Compound & Method & Specific interface energy γ$_{i}$ [J m⁻²] \\
\hline
ZrAs contact on SiGe(100) & ML-DFT (r2SCAN) & 1.03 \\
ScPt contact on O-terminated diamond(111) & ML-DFT (r2SCAN) & -6.34 \\
Ba contact on AlN(10$\bar{1}$0) & ML-DFT (r2SCAN) & 1.61 \\
CaAg contact on ZnTe(001) & ML-DFT (r2SCAN) & -1.70 \\